ML estimates for real and hypothetical materials.

When Rb8Pd23TaO32 [Imm2] is calculated with ML-DFT-r2SCAN, the shear modulus is 44.5 GPa.